Estimates, from a fitted model

fwiw the ML-estimated lattice constant c of Si1 Sn1 Te3 [No. 162] is 0.730 nm
In the case of Ni1.84Cu0.16As2O7, the room-temperature ML-estimated average atomic volume is 11.6 Å³.